Sr6Fe3O14 in P3 was studied in ML-HSE, where its density of states effective mass of holes equals 7.9 m_0.
Within ML-r2SCAN+rVV10, the sodium tin arsenide Na8SnAs4 in Pmma, #51 is found to have a mass-specific isochoric heat capacity at 298 K of 0.518 J/g·K.
Li2Si3Sb2O12 in Pbcn was studied in ML-r²SCAN, where its phonon free energy F_ph(298 K) equals 69 meV/atom.
Within ML-r²SCAN, YAu2Al4Ge in P4/nmm is found to have a lowest plasmon energy of 15.5 eV.
intermetallic CoNi2Ga3 in Cm, #8 was studied in ML-r²SCAN (remark: probably metallic, and in good metals electrons carry most of the heat), where its minimum lattice thermal conductivity κ_min equals 1.15 W/m-K.
Within ML-r²SCAN, Pt5NaP in P4/mmm is found to have a density ρ of 15.9 g/cm^3.
the niobium tungsten carbide NbW2C2 in R-3m, #166 was studied in ML-r²SCAN, where its unscreened Drude plasma frequency ħω_p equals 6.05 eV.
intermetallic Ca5Zn4Au in P4/mmm, #123 was studied in ML-r²SCAN, where its unscreened Drude plasma frequency ħω_p equals 5.89 eV.
Within ML-r²SCAN, Ba6Bi2NS in Fm-3m, #225 is found to have a single-crystal elastic constant C11 of 70 GPa.
intermetallic Y6Ni2Bi in Immm, #71 was studied in ML-r²SCAN, where its density ρ equals 6.07 g/cm^3.
Within ML-r²SCAN, In2Ga3Ge5Sb5 in Imma, #74 is found to have a smallest intraband plasma frequency of 0.85 eV.
the Cd(0001)/Zr-terminated SrZrO3(010) interface was studied in ML-r2SCAN+rVV10 (remark: this method failed a lab check), where its W_adh (upper limit 2 × metal surface energy) equals 0.68 J/m².